Predictions of a model fitted to DFT for known or invented materials (not simulated directly):

ML-r2SCAN with HSE06 band edges gives a tin substitutional on indium (Sn_In) in orthorhombic CuHg₂InS₄ (Pmn2₁, orthorhombic) (in the growth that favours it most) (remark: further charges may be stable) an E_f(q = +1, EF = E_VBM) of -0.5 eV.
ML-r2SCAN with HSE06 band edges predicts that interstitial hydrogen (Hᵢ) in orthorhombic ordered MgSe₀.₈S₀.₂ (Immm, orthorhombic) (in the growth that favours it most) (remark: further charges may be stable) has an E_f(q = +1, EF = E_VBM) of 0.7 eV.
ML-r2SCAN with HSE06 band edges gives Nb on Zr's site in Ba2Zr7O16 (R-3) (in the growth that favours it most) (remark: further charges may be stable) an E_f(q = +1, EF = E_VBM) of -3.1 eV.
ML-r2SCAN with HSE06 band edges predicts that interstitial H in LaCuOS (P4/nmm) (in the growth that favours it most) (remark: further charges may be stable) has an E_f(q = +1, EF = E_VBM) of 0.8 eV.